According to ML-r2SCAN+rVV10, the (011̄8) AuInTe₂ surface (R3̄m, rhombohedral) has a surface energy of 0.32 J/m².
At the ML-r2SCAN meta-GGA level, the (001) SrAgF₃ surface (Pnma, orthorhombic) shows a surface energy of 0.48 J/m².